{"formula": "AgIn3As2Te2", "sg": "P-4m2", "xc": "ML-r2SCAN", "modulus of rigidity [GPa]": 19.4}
{"formula": "Ti3WSi4Ga4", "sg": "P4mm", "xc": "ML-r2SCAN", "modulus of rigidity [GPa]": 108}
{"formula": "La5Zr2Sc5Ni8", "sg": "P-6m2", "xc": "ML-r2SCAN", "modulus of rigidity [GPa]": 19.0}
{"formula": "NiHfTeO6", "sg": "P-31c", "xc": "ML-r2SCAN", "modulus of rigidity [GPa]": 66}